According to ML-r2SCAN+rVV10 with HSE06 band edges, Pmmn Ag3Sn(001) on Fm-3m SnF3(100) (remark: this method failed a lab check) has a φ$_{Bp}$ of 2.98 eV.
At the ML-r2SCAN+rVV10 with HSE06 band edges level, P-3m1 SiTe2(01-11) on I41/a BaWO4(101) (remark: this method failed a lab check) shows a φ$_{Bp}$ of 2.13 eV.
According to ML-r2SCAN+rVV10 with HSE06 band edges, In$_{2}$O$_{3}$(110) [Ia-3] covered by RuAl(110) [Pm-3m] (remark: this method failed a lab check) has a φ$_{Bp}$ of 2.93 eV.
At the ML-r2SCAN+rVV10 with HSE06 band edges level, InSb(100) [F-43m] covered by Cu(110) [Fm-3m] (remark: this method failed a lab check) shows a φ$_{Bp}$ of 0.15 eV.
At the ML-r2SCAN+rVV10 with HSE06 band edges level, SeO$_{2}$(100) [P4$_{2}$/mbc] covered by ScPd$_{3}$(100) [Pm-3m] (remark: this method failed a lab check) shows a φ$_{Bp}$ of 2.92 eV.
At the ML-r2SCAN+rVV10 with HSE06 band edges level, ZnTe(110) [F-43m] covered by W$_{2}$C(010) [Pbcn] (remark: this method failed a lab check) shows a φ$_{Bp}$ of 1.14 eV.
According to ML-r2SCAN+rVV10 with HSE06 band edges, Fm-3m Pt(100) on Fm-3m RbH(100) (remark: this method failed a lab check) has a φ$_{Bp}$ of 3.19 eV.
At the ML-r2SCAN+rVV10 with HSE06 band edges level, CuInSe$_{2}$(101) [I-42d] covered by Pt$_{2}$Si(112) [I4/mmm] (remark: this method failed a lab check) shows a φ$_{Bp}$ of 0.64 eV.
At the ML-r2SCAN+rVV10 with HSE06 band edges level, Cmcm FeAl6(100) on R-3m RbErS2(10-14) (remark: this method failed a lab check; 4f levels left out) shows a φ$_{Bp}$ of 2.55 eV.
According to ML-r2SCAN+rVV10 with HSE06 band edges, InGaP$_{2}$(112) [P-4m2] [zincblende (110)] covered by RuAl(110) [Pm-3m] (remark: this method failed a lab check) has a φ$_{Bp}$ of 1.10 eV.
At the ML-r2SCAN+rVV10 with HSE06 band edges level, GdNbO$_{4}$(010) [C2/c] covered by IrSi(011) [Pnma] (remark: this method failed a lab check; 4f levels left out) shows a φ$_{Bp}$ of 4.48 eV.
According to ML-r2SCAN+rVV10 with HSE06 band edges, Fm-3m Au(110) on Fm-3m CaO(100) (remark: this method failed a lab check) has a φ$_{Bp}$ of 2.28 eV.